Crystal; Theory; Remark; Result
a-Te-Ge-Sb-Ta (38 at.% Ge, 18 at.% Sb and 5 at.% Ta, balance Te); ML-r2SCAN+D3; a learned potential made the glass; formation energy 0.01 eV/atom
crystalline IrMo/amorphous Al2O3; ML-DFT-r2SCAN; a learned potential made the glass; work of adhesion W_ad for rigid separation 2.37 J/m²